Estimates from a network trained on simulations for materials that may not exist (not simulated directly)

- OSeSn (P-3m1): ML-HSE predicted least direct gap 1.4 eV